Rough figures, taken from calculations and perturbed at random

Q: What does approximate HSE06 give for the first-neighbour pair formed by Te substituting for Si and a single Te atom replacing Si in diamond cubic Si (space group Fd-3m)?
A: The complex binding energy with E_F at the valence band's top is -0.49 eV.